Surrogate-model predictions

We ran estimated HSE06 on C on Hf's site next to Nb on Hf's site in monoclinic HfO2 [P21/c] and found that its fixed-charge binding energy (q = -5) is 0.03 eV.

When interstitial Co and the Cr interstitial side by side in silicon is calculated with ML-HSE06, the association energy for Co_i(0) + Cr_i(+1) → Co_i–Cr_i(+1) is 0.58 eV.

We ran ML-HSE06 on the nearest-neighbour configuration of P occupying one Ge site and Bi substituting for Ge in zinc-blende SiGe [F-43m] (an ordered alloy) and found that its binding energy (positive if they attract) (between neutral defects) is 0.19 eV.

When one N atom in an interstitial position immediately neighbouring O at an interstitial site in α-quartz SiO2 is calculated with estimated HSE06, the binding energy (positive if they attract) (N_i(-1) + O_i(-2) → N_i–O_i(-3)) is -1.15 eV.

When a complex of an As atom occupying a Ge site and Pt substituting for Ge in diamond-cubic Ge is calculated with ML-estimated HSE06, the binding energy (positive if they attract) (As_Ge(+1) + Pt_Ge(-2) → As_Ge–Pt_Ge(-1)) is 0.83 eV.

When the vanadium interstitial paired with calcium replacing yttrium in cubic yttrium oxide is calculated with surrogate DFT-HSE06, the binding energy for (Ca_Y-vanadiumᵢ)²⁻ from Ca_Y⁻ + vanadiumᵢ⁻ (energy cost of separating the pair) is -0.07 eV.

When the complex formed by a substitutional boron impurity and the vanadium interstitial in diamond (carbon) is calculated with ML-predicted HSE06, the binding energy (positive if they attract) (B_C(-1) + vanadium_i(0) → B_C–vanadium_i(-1)) is 0.39 eV.

When B on Sn's site next to Mg on Sn's site in tetragonal rutile SnO2 is calculated with surrogate HSE06, the energy lowering upon pairing, B_Sn(-1) + Mg_Sn(0) → B_Sn–Mg_Sn(-1) is 1.18 eV.

When the Ge_Al-C_i pair in α-Al2O3 is calculated with surrogate HSE06, the binding energy associated with Ge_Al(+1) + C_i(+2) → Ge_Al–C_i(+3) is -0.61 eV.

When an As atom occupying an In site paired with a F interstitial in zinc-blende InP is calculated with ML-HSE06, the neutral complex dissociation energy is 1.19 eV.

When the Li_i defect adjacent to Sn at a site normally held by Zn in wurtzite ZnO is calculated with surrogate HSE06, the binding energy (positive if they attract) (Sn_Zn(+1) + Li_i(+1) + e⁻ → Sn_Zn–Li_i(+1)) is 0.06 eV.

When a complex of Nb on the Ga sublattice and Sn substituting for Ga at nearest-neighbour separation in alpha-GaN is calculated with ML-estimated HSE06, the binding energy (positive if they attract) (Nb_Ga(+2) + Sn_Ga(+1) → Nb_Ga–Sn_Ga(+3)) is -0.86 eV.